Values estimated by a neural network for materials that may not exist

When SrAg2GeS4 (Amm2) is calculated with ML-r²SCAN and r²SCAN+rVV10, the low-frequency dielectric constant is 11.9.
When LaY4Ga3O12 (Pnma, No. 62) is calculated with ML-B3LYP, the low-frequency dielectric constant is 20.7.
We ran ML-r2SCAN meta-GGA on ZnMnGeO4 (Pnma) and found that its low-frequency dielectric constant is 11.2.
We ran ML-r²SCAN and r²SCAN+rVV10 on HgCd2TeS2 (Cmc2_1, No. 36) and found that its low-frequency dielectric constant is 12.5.